Machine-learning estimates, not calculations

With ML-predicted r2SCAN, we obtain for migration of interstitial Mg in SnO (space group P4/nmm) (tetragonal, charge +2) a long-range migration barrier of 0.69 eV.

With estimated r2SCAN, we obtain for the +1 state of I on O moving with a neighbouring V_O in TiO2 (space group P42/mnm) (rutile) a migration barrier of 2.66 eV.

Calculations on the Sc_W-Cu_i complex in 2H-WSe2 (space group P63/mmc) with ML-estimated HSE06 yield a binding energy associated with Sc_W(-1) + Cu_i(+1) → Sc_W–Cu_i(0) of 0.7 eV.

Calculations on a complex of Al at a B site and Y replacing a B atom in cubic BAs (space group F-43m) with estimated HSE06 yield a neutral binding energy of -0.07 eV.

With ML-predicted HSE06, we obtain for La on Hf's site next to Mo on Hf's site in monoclinic HfO2 a binding energy (positive if they attract) (La_Hf(-1) + Mo_Hf(-1) → La_Hf–Mo_Hf(-2)) of -0.05 eV.

Calculations on the +1 state of K interstitial in InP (space group F-43m) (zinc-blende) with ML-predicted r2SCAN yield a migration energy of 1.14 eV.

Calculations on W on the Si site paired with a Si vacancy in charge state -1 in Si (diamond-cubic) with ML-r2SCAN yield a diffusion barrier of 1.96 eV.

With ML-HSE06, we obtain for Se substituting for N immediately neighbouring the Na_Si substitutional defect in orthorhombic Si2N2O a binding energy for E_F pinned at mid-gap of 2.99 eV.

With ML-estimated HSE06, we obtain for the nearest-neighbour configuration of a single Mg atom replacing Si and Sr occupying one Si site in α-quartz SiO2 an equilibrium binding energy at the conduction band's bottom of -2.19 eV.

Calculations on the nearest-neighbour pair of Zn occupying one Y site and Zn occupying one Y site in cubic Y2O3 (space group Ia-3) with surrogate HSE06 (remark: shallow levels aren't counted) yield a E(-2/-4) − E_VBM of 5.53 eV.

With estimated HSE06, we obtain for S substituting for Si directly beside an interstitial K atom in 3C-SiC (remark: shallow levels aren't counted) a transition level above valence band (+1/0) of 2.22 eV.

With ML-r2SCAN, we obtain for Te on the O site paired with a O vacancy in charge state 0 in LiTaO3 (space group R3c) (rhombohedral) a migration enthalpy of 3.62 eV.

With ML-predicted HSE06, we obtain for a nearest-neighbor pair of a lithium interstitial and a missing zirconium atom in monoclinic ZrO2 a neutral binding energy of 5.22 eV.

Calculations on Sc on the Hf sublattice as a nearest neighbour of the Nb-on-Si substitution in hafnon, HfSiO4 with ML-predicted HSE06 (remark: shallow levels aren't counted) yield a ε(+1/0) − E_V of 0.17 eV.

With ML-estimated HSE06, we obtain for the first-neighbour pair formed by N occupying one O site and the P_O substitutional defect in quartz-type GeO2 a binding energy (positive if they attract) (N_O(+1) + P_O(+3) → N_O–P_O(+4)) of 1.7 eV.

Calculations on Y at a site normally held by Ga paired with Zr on the Ga sublattice at nearest-neighbour distance in β-Ga2O3 with ML-estimated HSE06 yield a binding energy (positive if they attract) (Y_Ga(0) + Zr_Ga(+1) → Y_Ga–Zr_Ga(+1)) of 0.07 eV.

With ML-estimated HSE06, we obtain for Ag on the Ga site paired with Cu replacing a Ga atom in hexagonal GaN (remark: shallow levels aren't counted) a transition level above valence band (0/-1) of 0.81 eV.

Calculations on an extra, interstitial Na atom beside S in place of one O atom in Hf0.5Zr0.5O2 in hafnia's polar orthorhombic form, with Hf and Zr in alternate (001) planes with ML-HSE06 (remark: shallow levels aren't counted) yield an energy of the +5/+3 transition above the valence band top of 1.41 eV.

With ML-predicted HSE06, we obtain for a complex of the Cu_i defect and Na substituting for Al at nearest-neighbour separation in theta-Al2O3 (remark: shallow levels aren't counted) a thermodynamic charge transition level (+1/0) from the valence band of 1.18 eV.

Calculations on a nearest-neighbor pair of a Li interstitial and the As vacancy in zinc-blende GaAs with ML-estimated HSE06 yield a binding energy (positive if they attract) (Fermi level at the conduction band's bottom) of 0.98 eV.

With surrogate HSE06, we obtain for Re at a Si site beside a P_N substitution in β-Si3N4 (space group P63/m) a binding energy (positive if they attract) (P_N(+1) + Re_Si(+2) → P_N–Re_Si(+3)) of 0.01 eV.

Calculations on a Te_O substitution paired with a Sn vacancy in rutile SnO2 with surrogate HSE06 (remark: shallow levels aren't counted) yield a E_C − ε(+5/+3) of 2.11 eV.

Calculations on a complex of Be on the In sublattice and the Na interstitial at nearest-neighbour separation in cubic In2O3 with ML-predicted HSE06 yield an energy gain upon Be_In(-1) + Na_i(+1) → Be_In–Na_i(0) of 0.95 eV.

Calculations on an interstitial Cl atom adjacent to Nb substituting for W in bulk 2H-WS2 with surrogate HSE06 (remark: shallow levels aren't counted) yield a E(0/-1) − E_VBM of 1.38 eV.

With ML-estimated HSE06, we obtain for the N_C-Sb_C complex in diamond (C) (remark: shallow levels aren't counted) a thermodynamic +2/+1 level above the valence band of 2.11 eV.

Calculations on a complex of the Bi_Ge substitutional defect and an interstitial Cl atom at nearest-neighbour separation in diamond-cubic Ge (space group Fd-3m) with ML-HSE06 yield a binding energy (positive if they attract) (Bi_Ge(+1) + Cl_i(0) → Bi_Ge–Cl_i(+1)) of 0.06 eV.

With estimated r2SCAN, we obtain for the Ni interstitial, q = +2 in SiGe (ordered zinc-blende) a migration energy of 0.6 eV.

Calculations on the Si_Zn-Ta_Zn complex in wurtzite ZnO with surrogate HSE06 yield a binding energy (positive if they attract) (between neutral defects) of -0.96 eV.

Calculations on a substitutional S impurity at the As site next to a vanadium interstitial defect in CuAu-I ordered InGaAs₂ (space group #115) (ordered alloy structure) with surrogate hybrid DFT (HSE06) yield an association energy ((S_As–vanadiumᵢ)⁰ formed from S_As⁺ + vanadiumᵢ⁺ + 2 e⁻, positive if bound) of 0.12 eV.

With ML-HSE06, we obtain for Li on Mo's site next to Se on S's site in 2H-MoS2 (space group P63/mmc) (remark: shallow levels aren't counted) a 0/-1 level relative to the VBM of 0.26 eV.

With ML-r2SCAN, we obtain for migration of interstitial Ga in Y3Al5O12 (space group Ia-3d) (garnet, charge +1) a rate-limiting migration barrier of 0.67 eV.

With surrogate HSE06, we obtain for substitutional P on the N site adjacent to C occupying one N site in cubic BN a fixed-charge binding energy for C_N(0) + P_N(+1) → C_N–P_N(+1) of 1.43 eV.